AsMn3P4 [C2/m] by ML-r2SCAN, quasi-harmonic to first order => mean linear thermal expansion at 300 K by r2SCAN 12.4 10⁻⁶/K
NiAl(110)/single-layer α-In2Se3 (tetrahedral In down) junction by ML-r2SCAN+rVV10 with HSE06 band edges (remark: this method failed a lab check) => electron barrier 0.56 eV
C5H4NO3PSn [P21/c] by ML-r2SCAN+rVV10 => estimated band gap 2.93 eV
vanadium pentoxide [Pnma], Si-on-vanadium substitution (Si_{V}) by ML-r2SCAN+rVV10 with HSE06 band edges (remark: further charges may be stable) => transition level above valence band (0/-1) 2.01 eV
InxGa1−xAs (x = 0.6875)/AlAs1−xSbx (x = 0.6875) heterostructure grown on InP(001) by ML-HSE06 + SOC (remark: this method failed a lab check) => electron barrier from the first layer into the second 1.00 eV
Sm2O2Se(01-11) on cubic ZnS(110) by ML-r2SCAN+rVV10 (remark: this method failed a lab check) => work of separation 0.59 J/m²
Si4Ge2O7 [Cmce], T/K = 300 by ML-r2SCAN+U => isotopically pure lattice thermal conductivity 6.5 W/(m K)
cadmium pyrophosphate(11-1) surface [P-1], from the bulk band edges by ML-r²SCAN => ionization energy 7.85 eV
NiInGe [P-62m], (11-21) surface by ML-RPBE => adsorption energy of H by RPBE 0.00 eV
Ga0.19Sb0.38Te0.43 glass by ML-r2SCAN+rVV10 (remark: a learned potential made the glass) => density 5.73 g/cm³
sodium lutetium fluoride [Fmm2] by ML-r²SCAN => electronic permittivity 2.17
monolayer SnSe2 on HfN(100) by ML-r2SCAN+rVV10 with HSE06 band edges (remark: this method failed a lab check) => electron barrier 0.00 eV
Nb3Hf/a-Al2O3 interface by ML-r²SCAN (remark: a learned potential made the glass; this method failed a lab check) => effective work function 3.78 eV
Ho3Ge6Ir2N [Immm] by ML-r²SCAN => bulk modulus 125 GPa
Al0.83Si0.12Sr0.05O1.535 glass by ML-r²SCAN (remark: a learned potential made the glass) => formation energy -3.11 eV/atom
LaIrAl5 [P4/mmm] by ML-r²SCAN => mean linear thermal expansion at 300 K 10.1 ppm/K
SrVO3–AlGaSb2(001) interface by ML-r²SCAN => interface energy -1.68 J/m²
amorphous Y61Sb39 oxide by an ML model of a learned potential => density 4.90 g/cm³
In7Ni4Sn2 [P3m1] by ML-r²SCAN => bulk modulus 85 GPa
Ca6Co5Zn [Immm] by ML-r²SCAN => estimated band gap 0.00 eV
Ba7CaSi8Pt8(100) surface [Pm] by ML-r²SCAN => work function 2.19 eV
Ba2HfO4 [I4/mmm] by ML-r²SCAN => mean linear thermal expansion at 300 K 9.4 ppm/K
Y2MgMnC [P4/mmm] by ML-r²SCAN => plasma frequency 2.54 eV
In3Ta/a-Al2O3 interface, interfacial oxygen 7 nm⁻² by ML-r²SCAN (remark: a learned potential made the glass; this method failed a lab check) => effective work function 4.76 eV